Estimates for ideal, clean interfaces

| compound | functional | remark | separation work [J/m²] |
|---|---|---|---|
| TaN (11-20) (P-62m) on an orthorhombic SrN6 (001) substrate | surrogate r²SCAN+rVV10 | this method failed a lab check: work of separation | 0.59 |
| orthorhombic YF3 (010) on a rock-salt LiI (100) substrate | surrogate r²SCAN+rVV10 | - | 0.38 |
| cubic TiN (100) on a tetragonal Ca4Sb2O (001) substrate | surrogate r²SCAN+rVV10 | this method failed a lab check: work of separation | 0.68 |
| L21 Co2FeAl (100) on a hexagonal MgB2 (10-11) substrate | surrogate r²SCAN+rVV10 | - | 4.2 |